{"compound": "Ag2HgSnSeO3", "space_group": "Pc, monoclinic", "system": "(010) slab", "method": "ML-DFT-r2SCAN", "ionization potential (IP) [eV]": 5.94}
{"compound": "TiRe4N3", "space_group": "P-6m2", "system": "(0001) surface", "method": "ML-DFT-r2SCAN", "surface formation energy [J m⁻²]": 1.35}
{"compound": "TlCeS2", "space_group": "R-3m, rhombohedral", "method": "ML-r2SCAN+rVV10", "estimated band-gap energy [eV]": 0.75}
{"compound": "Fm-3m Ni(111) on P21/m ZrS3(001)", "method": "ML-r2SCAN+rVV10 with HSE06 band edges", "remark": "this method failed a lab check", "electron barrier height [eV]": 0.25}
{"compound": "magnesium germanium phosphide (100)/dysprosium chloride (001) junction", "method": "ML-r2SCAN+rVV10 with HSE06 band edges", "remark": "4f levels left out", "valence band discontinuity ΔEv (positive if higher in MgGeP2) [eV]": 2.95}
{"compound": "amorphous TiTeOx (Ti:Te = 92:8)", "method": "ML-DFT-r2SCAN", "remark": "a learned potential made the glass", "DC dielectric constant": 31.1}
{"compound": "BaAgSb (10-10) on top of RuGe (110)", "method": "ML-r2SCAN+rVV10", "remark": "this method failed a lab check", "separation work [J m⁻²]": 1.52}
{"compound": "tin (Sn)", "space_group": "I41/amd, tetragonal", "system": "dilute Mg solute", "method": "ML-DFT-r2SCAN", "E_sol relative to the pure solute element [eV]": 0.01}
{"compound": "InxAl1−xP (x = 0.25)/In0.0625Al0.3125Ga0.625As heterojunction, pseudomorphic on AlAs0.875Sb0.125(001)", "method": "ML-HSE06+SOC", "remark": "this method failed a lab check", "conduction band discontinuity ΔEc (positive if higher in In0.0625Al0.3125Ga0.625As) [eV]": 0.20}
{"compound": "SrTaF7", "space_group": "P21/m, monoclinic", "system": "tungsten dopant on a tantalum site (W_Ta)", "method": "ML-DFT-HSE06", "remark": "further charges may be stable", "charge-state transition level (+/0) referenced to the VBM [eV]": 4.52}
{"compound": "ZrW2 (111)/ε-GaSe (0001) interface", "method": "ML-r2SCAN+rVV10 with HSE06 band edges", "remark": "this method failed a lab check", "electron barrier height [eV]": 1.17}
{"compound": "La4Ir2Pd", "space_group": "C2/m, monoclinic", "method": "ML-DFT-r2SCAN", "estimated band-gap energy [eV]": 0.00}
{"compound": "Fe3Sn", "space_group": "Pm-3n, cubic", "method": "ML-PBEsol+SOC", "intrinsic resistivity at 300 K [μΩ cm]": 25.0}
{"compound": "bismuth (0001)/1L molybdenum ditelluride", "method": "ML-r2SCAN+rVV10 with HSE06 band edges", "remark": "this method failed a lab check", "electron barrier height [eV]": 0.30}
{"compound": "Mg2NF (001) on top of silver (111)", "method": "ML-r2SCAN+rVV10", "remark": "this method failed a lab check", "separation work [J m⁻²]": 1.04}
{"compound": "SrMgSbF", "space_group": "P4/nmm", "system": "Te on Sb's site, in the growth that favours it most", "method": "ML-r2SCAN with HSE06 band edges", "remark": "further charges may be stable", "formation energy (EF = Eg/2) [eV]": 0.01}
{"compound": "Tl3Mo2Cl9", "space_group": "P63mc, hexagonal", "method": "ML-r2SCAN+U+rVV10 and HSE06", "ε_inf": 3.95}
{"compound": "Zn0.5625Mg0.4375Se0.9375Te0.0625/InxAl1−xAs (x = 0.625) heterojunction, pseudomorphic on In0.5Ga0.5P(001)", "method": "ML-HSE06+SOC", "remark": "this method failed a lab check", "valence band discontinuity ΔEv (positive if higher in Zn0.5625Mg0.4375Se0.9375Te0.0625) [eV]": -1.07}
{"compound": "La6Au3Fe", "space_group": "Amm2, orthorhombic", "system": "(010) slab", "method": "ML-DFT-r2SCAN", "E_vac − EF [eV]": 2.79}
{"compound": "BaMg2Sb2 (10-11) on top of magnesium germanium arsenide (100), fit 3", "method": "ML-r2SCAN+rVV10", "remark": "this method failed a lab check", "separation work [J m⁻²]": 0.74}
{"compound": "scandium carbonate (Sc2(CO3)3)", "space_group": "I213, cubic", "system": "carbon interstitial (C_i), in the growth that favours it most", "method": "ML-r2SCAN+rVV10 with HSE06 band edges", "remark": "further charges may be stable", "formation energy (EF = Eg/2) [eV]": 3.95}
{"compound": "Ti3Ta gate electrode on hafnium oxide, with 2 O/nm² at the interface", "method": "ML-DFT-r2SCAN", "remark": "a learned potential made the glass; this method failed a lab check", "effective work function [eV]": 3.64}
{"compound": "CaAl3As3O13", "space_group": "P2/m, monoclinic", "system": "(10-1) slab, from the bulk band edges", "method": "ML-DFT-HSE06", "ionization potential (IP) [eV]": 8.97}
{"compound": "Ag", "space_group": "Fm-3m", "system": "dilute Ba solute", "method": "ML-DFT-r2SCAN", "E_sol relative to the pure solute element [eV]": 1.05}
{"compound": "Na3AgTe2", "space_group": "P21/c", "system": "(100) surface", "method": "ML-r2SCAN+rVV10", "ionization potential (IP) [eV]": 3.92}
{"compound": "copper (111) in contact with aluminum fluoride (01−12) (rhombohedral trifluoride type)", "method": "ML-r2SCAN+rVV10 with HSE06 band edges", "electron barrier height [eV]": 2.03}
{"compound": "R3c BiFeO3(11-20) on Pnma MoO3(100)", "method": "ML-r2SCAN+rVV10 with HSE06 band edges", "valence band discontinuity ΔEv (positive if higher in BiFeO3) [eV]": 1.92}
{"compound": "amorphous Hf36Y29Si20Al15 oxide", "method": "ML-r2SCAN+rVV10", "remark": "a learned potential made the glass", "volumetric mass density [g cm⁻³]": 6.04}
{"compound": "Hf4CuSi4 on InP(001)", "method": "ML-DFT-r2SCAN", "interface energy per unit area [J m⁻²]": 0.29}
{"compound": "R-3m RbLuS2(10-14) on Cmcm CaSO4(001), fit 2", "method": "ML-r2SCAN+rVV10 with HSE06 band edges", "valence band discontinuity ΔEv (positive if higher in RbLuS2) [eV]": 3.19}
{"compound": "β-Ga2O3 (100) contacted by ditantalum silicide", "method": "ML-r2SCAN with HSE06 band edges", "remark": "this method failed a lab check", "electron barrier height [eV]": 0.28}
{"compound": "tin (101)/1L germanium selenide", "method": "ML-r2SCAN+rVV10", "Wad (unrelaxed) [J m⁻²]": 0.51}